README: all listed values are machine-learned estimates of what the stated method would give and should not be cited as calculations or measurements. Some random noise has been added.

Q: What is the surrogate HSE06 neutral-pair binding energy (positive when the pair is more stable than its separate neutral parts) for a defect pair in silicon with an extra H atom between lattice sites next to La at a site normally held by Si? A: about 2.4 eV.
When substitutional B on the Si site at the interface of Si(111) with an overlayer of Y3Ge5 (remark: an idealized interface) is treated with surrogate r2SCAN, the segregation energy (best interface site versus semiconductor bulk, negative values favour pile-up) is -0.62 eV.
Entry for the nearest-neighbour configuration of an extra Hf atom between lattice sites and the Ta interstitial in anatase TiO2: surrogate HSE06 neutral binding energy (referenced to the two isolated neutral defects, positive if pairing is favoured) = -0.8 eV.
The surrogate HSE06 functional places the trap binding energy (last interstitial only, all species neutral, positive if trapped) for an extra Cl atom between lattice sites added to the Se2V complex in Si at 3.6 eV.
If you need the interface segregation energy for B substituting for Si at the plane of contact between PdSn3 and Si(001) (remark: an idealized interface), surrogate r2SCAN gives -0.5 eV.
If surrogate r2SCAN is used for Zn on a host lattice site at the Si(001) face beneath a layer of Ca5Ge3 (relaxed from COD 1525750) (remark: an idealized interface), the resulting segregation energy (minimum dopant energy over interface sites minus its energy within the semiconductor) is -1.6 eV.
With surrogate r2SCAN+rVV10, the relaxed interfacial work of separation for the Pt(001)/Li2O(110) (antifluorite structure) interface after the addition of Cl at 0.58 monolayer coverage (remark: this method failed a lab check: a work of adhesion's change between two substrates) is about 1.06 J/m2.
What does surrogate HSE06 give for the defect-pair binding energy (all species neutral, positive for attraction) of substitutional Si adjacent to a single Pd interstitial in Ge? 0.4 eV.
Using surrogate r2SCAN, we find that the interface segregation energy for a single Ti interstitial located at the SiGe(001)/Li (bcc) boundary (remark: an idealized interface) is -0.6 eV.
Evaluating the work of separation (relaxed separated slabs minus the joined interface, per unit area, with the impurity on its preferred side) for a film of Sn(100) on wurtzite-type ZnO(10-10) with Mn at an areal density of 11.1 nm^-2 at the interface (remark: not checked against measurements) with surrogate r2SCAN gives 1.03 J/m2.
According to surrogate HSE06, the incremental interstitial binding energy for the complex formed when an extra Na atom between lattice sites joins the dopant-decorated vacancy Si2V in germanium (remark: all defects neutral) equals 1.0 eV.
For reference, the surrogate r2SCAN minimum segregation energy (interface minus semiconductor interior, at the most favourable site) for the Nb interstitial placed at the TiB2-on-Si(111) interface (remark: an idealized interface) is about -1.78 eV.
According to surrogate HSE06, the association energy (energy released on pairing, with all species neutral) for the first-neighbour pair formed by the Ti interstitial and C substituting for O in θ-Al2O3 equals about 6.2 eV.
With the surrogate r2SCAN functional, the segregation energy (minimum dopant energy over interface sites minus its energy within the semiconductor) for an interface between Pt2Si and Si(111) containing Sn on the Si sublattice (remark: an idealized interface) works out to about -0.2 eV.
For a system consisting of Mo at an interstitial site at an interface site in the ReSi (relaxed from COD 4124670)/Si(111) stack (remark: an idealized interface), the surrogate r2SCAN best-site segregation energy is -2.2 eV.
